Estimated by a model fitted to DFT

ML-HSE06 gives the Ta_Hf-Ti_Hf pair in monoclinic HfO2 (remark: shallow levels aren't counted) a +1/0 thermodynamic level (from VBM) of 3.48 eV.